Surrogate-model predictions

Pm-3m NbRh3(100) on Fm-3m CoSi2(110) was studied in ML-estimated r²SCAN+rVV10, where its interfacial work of separation equals 4.53 J/m^2. Within ML-estimated r²SCAN+rVV10, tetragonal CuGaS2(110) on top of monoclinic PbTi3O7(100) is found to have an interfacial work of separation of 0.8 J/m^2. Pm-3m ThRh3(110) on Pnma Cr3C2(101) was studied in ML-estimated r²SCAN+rVV10, where its interfacial work of separation equals 4.63 J/m^2. tetragonal Ta2B(001) on top of cubic LiCl(100) was studied in ML-estimated r²SCAN+rVV10 (remark: this method failed a lab check: work of separation), where its interfacial work of separation equals 0.4 J/m^2.